Calculated results with some random noise added

When calcium in place of one hafnium atom next to a scandium atom occupying a hafnium site in monoclinic HfO2 [P21/c] is calculated with approximate HSE06 (remark: the host may rearrange around Ca_Hf–Sc_Hf(0); the host may rearrange around Ca_Hf(0)), the neutral-state association energy is 1.44 eV.

We ran approximate HSE06 on Ca on Al's site next to S on N's site in wurtzite AlN (remark: at or just beyond a band edge in HSE06) and found that its transition level above valence band (0/-1) is 6.22 eV.

We ran approximate HSE06 on substitutional F on the O sublattice next to N on the O site in theta-Al2O3 and found that its neutral-state association energy is 4.88 eV.

When the Cl_O-Ta_Zr complex in baddeleyite (ZrO2) is calculated with approximate HSE06, the neutral binding energy is 0.5 eV.

When the Ge_Si substitutional defect and Mg occupying one Si site on neighbouring sites in 4H-SiC is calculated with approximate HSE06, the binding energy (Fermi level at the valence band's top) is 0.24 eV.